Estimates from a network trained on simulations:

We ran ML-r²SCAN with HSE06 band edges on Cl incorporated on the O sublattice (Cl$_\text{O}$) in K$_{2}$SrP$_{4}$O$_{12}$ (I$\bar{4}$, no. 82) (under the most favorable growth conditions for the defect) (remark: further charges may be stable) and found that its formation energy ΔE$_{f}$ with the Fermi level at the center of the bandgap is 1.63 eV.
We ran ML-r²SCAN with HSE06 band edges on Er on Ca's site in Ca2LaNbO6 (Pc) (in the growth that favours it most) (remark: further charges may be stable) and found that its formation energy ΔE$_{f}$ with the Fermi level at the center of the bandgap is -1.20 eV.
We ran ML-r2SCAN on Sr2PdAg (P21/m) and found that its shear modulus is 17.8 GPa.
We ran ML-r²SCAN and r²SCAN+rVV10 on Rb2VNiPbS5 (Cm) and found that its optical permittivity ε$_{opt}$ is 6.19.
When SrAg$_{2}$S$_{2}$ (I4$_{1}$/amd, no. 141) is calculated with ML-HSE06, the formation energy is -1.00 eV per atom.
When CaInPtGa (C2/m, no. 12) is calculated with ML-r2SCAN, the predicted energy band gap is 0.00 eV.
We ran ML-r²SCAN+rVV10 on Al$_{7}$Sn$_{2}$GeSiSb$_{7}$(0001) surface (P3m1, no. 156) and found that its E$_{vac}$ − E$_{VBM}$ is 4.87 eV.
We ran ML-HSEsol on In$_{2}$LuTa$_{2}$NbO$_{12}$ (C2/c, no. 15) (remark: without LO-TO splitting) and found that its ω$_{max}$(Γ) is 864 cm-1.
We ran ML-HSE06 on Gd$_{4}$Ge$_{2}$O$_{7}$Se$_{3}$ (I4$_{1}$/amd, no. 141) and found that its predicted energy band gap is 2.86 eV.
We ran ML-r2SCAN on Zr$_{3}$Cu$_{4}$Ge$_{6}$(314) surface (I4/mmm, no. 139) and found that its surface energy γ is 1.44 J/m².
We ran ML-r²SCAN with HSE06 band edges on interstitial Ca in Li4CaAs2 (R-3m) (in the growth that favours it most) (remark: further charges may be stable) and found that its formation energy ΔE$_{f}$ with the Fermi level at the center of the bandgap is 1.75 eV.
We ran ML-r2SCAN on the interchange of one V atom and one Mg atom in Mg$_{14}$TiVO$_{16}$ (Pmmm, no. 47) (charge: 0) and found that its formation energy of a pair of neighbouring anti-site defects is 0.42 eV.
When AlAs(110) [F$\bar{4}$3m] covered by LaMg(110) [Pm$\bar{3}$m] is calculated with ML-r²SCAN+rVV10 with HSE06 band edges (remark: this method failed a lab check), the n-type Schottky barrier height is 0.61 eV.
We ran ML-r²SCAN+rVV10 on melt-quenched amorphous W$_{53}$In$_{32}$As$_{15}$ (remark: a learned potential made the glass) and found that its Young's modulus E is 96 GPa.
When single-layer GeS on a NbN(100) electrode is calculated with ML-r²SCAN+rVV10 with HSE06 band edges (remark: this method failed a lab check), the n-type Schottky barrier height is 0.57 eV.
We ran ML-r²SCAN with HSE06 band edges on a vacant O site (Va$_\text{O}$) in Ba$_{3}$ZrO$_{5}$ (Pnma, no. 62) (remark: further charges may be stable) and found that its (0/−) defect level above the top of the valence band is 4.47 eV.
When Ca$_{6}$SnGe (P4/mmm, no. 123) is calculated with ML-r2SCAN, the bulk resistivity at room temperature is 50 μΩ cm.
We ran ML-r2SCAN on glassy 37.5Sc$_{2}$O$_{3}$·29.2Y$_{2}$O$_{3}$·33.3SiO$_{2}$ (remark: a learned potential made the glass) and found that its formation energy per atom is -3.47 eV per atom.
We ran ML-r2SCAN on LaCuGaGe2 (I-4m2) and found that its average linear thermal expansion coefficient at 300 K is 16.9 ×10⁻⁶ K⁻¹.
When Ca2In4Ga4SnPbS16 (R3m) is calculated with ML-r²SCAN+rVV10 (remark: without LO-TO splitting), the ω$_{max}$(Γ) is 379 cm-1.
When single-layer SnO on a TaSe$_{2}$ electrode is calculated with ML-r²SCAN+rVV10 with HSE06 band edges (remark: this method failed a lab check), the n-type Schottky barrier height is 3.06 eV.
We ran ML-r2SCAN on K$_{6}$OI$_{4}$ (R$\bar{3}$c, no. 167) and found that its high-frequency dielectric constant ε$_{∞}$ (r2SCAN) is 2.83.
When monolayer MoSSe (Se side down) on Ga(010) is calculated with ML-r²SCAN+rVV10 with HSE06 band edges (remark: this method failed a lab check), the n-type Schottky barrier height is 0.92 eV.
We ran ML-r2SCAN on the (10-1) surface of Sr2TbSbO6 (P21/c) (from the bulk band edges) (remark: 4f levels left out) and found that its E$_{vac}$ − E$_{VBM}$ is 6.25 eV.